Properties predicted by machine learning for real and hypothetical materials (not simulated directly).

| Compound | Symmetry | Case | Functional | Remark | Result |
|---|---|---|---|---|---|
| R-3 MgPSe3(0001) on Cmc21 Rb2S3(100) | - | - | ML-r2SCAN+rVV10 with HSE06 band edges | - | valence-band edge of the film above that of the substrate -1.19 eV |
| FeCo$_{2}$CuTePd$_{9}$ | Cmcm | - | ML-hybrid DFT (HSE06) | - | estimated band gap 0.00 eV |
| Ir$_{2}$MoO$_{6}$ | P2$_{1}$/c | - | ML-r2SCAN+rVV10 | - | formation energy per atom -1.40 eV/atom |
| C$_{8}$H$_{10}$CuCl$_{2}$N$_{4}$ | Pc | - | ML-r2SCAN+rVV10 | - | formation energy per atom -0.12 eV/atom |
| GaTi$_{4}$Se$_{8}$(0001) | R$\bar{3}$m | - | ML-RPBE | - | E$_{ad}$ of H using RPBE 0.51 eV |
| Ta$_{2}$O$_{5}$-HfO$_{2}$-La$_{2}$O$_{3}$ glass (36.1 mol% HfO$_{2}$ and 13.1 mol% La$_{2}$O$_{3}$, balance Ta$_{2}$O$_{5}$) | - | - | ML-r2SCAN with HSE06's shift | a learned potential made the glass; this method failed a lab check | estimated optical band gap (Tauc) 4.84 eV |
| Ge$_{11}$In$_{70}$Si$_{19}$ glass | - | - | ML-r2SCAN+rVV10 | a learned potential made the glass | Young's modulus of elasticity 46.1 GPa |
| Cu$_{2}$InBS$_{4}$ | I$\bar{4}$ | antisite S on the In sublattice (SIn) | ML-r2SCAN with HSE06 band edges | further charges may be stable | (0/−) level relative to the valence band maximum 0.81 eV |
| La$_{0.5}$Bi$_{0.5}$Ga$_{0.5}$In$_{0.5}$O$_{3}$/KTa$_{0.75}$Sb$_{0.25}$O$_{3}$ heterojunction (substrate: BiSc$_{0.75}$In$_{0.25}$O$_{3}$(001)) | - | - | an ML model of a dielectric-dependent hybrid with spin–orbit coupling | this method failed a lab check | valence-band edge of the first layer above that of the second layer 0.89 eV |
| RbTl$_{2}$ScF$_{6}$ | P2$_{1}$/c | - | ML-DFT (r2SCAN) | - | electron effective mass m* 0.80 mₑ |
| AuLa$_{2}$SbO$_{6}$(100) | P2$_{1}$/c | from the bulk band edges | ML-DFT (r2SCAN) | - | VBM depth below vacuum 4.73 eV |
| Al0.25Ga0.75As/InP on InP(001) | - | - | ML-HSE06 with spin–orbit coupling | this method failed a lab check | conduction-band edge of the second layer above that of the first layer -0.12 eV |